Machine-learning estimates, not calculations

We ran ML-HSE06 on Au in place of one C atom next to Ga in place of one Si atom in 4H-SiC (space group P63mc) and found that its binding energy associated with Au_C(+1) + Ga_Si(0) → Au_C–Ga_Si(+1) is 1.59 eV.